Rough figures, taken from calculations and perturbed at random

| Crystal | Symmetry | System | Functional | Remark | Result |
|---|---|---|---|---|---|
| polar orthorhombic hafnium dioxide | No. 29 | defect pair of a La-on-Hf substitution and an O monovacancy (LaHf–VO) | approximate HSE | - | binding energy E_b (> 0 is attractive) for (La_{Hf}-V_{O})•• formed from La_{Hf}× + V_{O}•• 0.96 eV |
| monoclinic zirconium oxide | No. 14 | defect pair of a Ga-on-Zr substitution and a La-on-Zr substitution (GaZr–LaZr) | approximate HSE | the host may rearrange around Ga_Zr–La_Zr(+1); a lower state of Ga_Zr–La_Zr(+1) may be missing; the host may rearrange around Ga_Zr–La_Zr(0) | (+1/0) level relative to the valence band maximum 0.55 eV |
| alpha-quartz SiO2 | P3221 | Mg on Si's site next to Mg on Si's site | approximate HSE | Mg_Si–Mg_Si can rearrange into a lower defect; the host may rearrange around Mg_Si(0) | binding energy E_b (> 0 is attractive) for neutral defects 4.17 eV |